Compound & Symmetry & Theory & Predicted band gap [eV] \\
\hline
BaSrZr2O6 & Cmmm & ML-DD-RSH-CAM with spin-orbit coupling & 5.94 \\
Na4Li2TlIn2Bi3 & Fm-3m & ML-HSE06 & 0.14 \\
Sr6C3Cu2 & Ibca & ML-HSE06 & 0.00 \\
NaTlGeF6 & P312 & ML-HSE06 & 6.08 \\
LaSc3O6 & C2/m & ML-HSE06 & 5.13 \\
NaPO3 & R3c & ML-HSEsol & 7.09 \\
YIn2AlS6 & P-1 & ML-HSE06 & 2.70 \\
K6Mg6BiF25 & I4/mmm & ML-HSE06 & 1.40 \\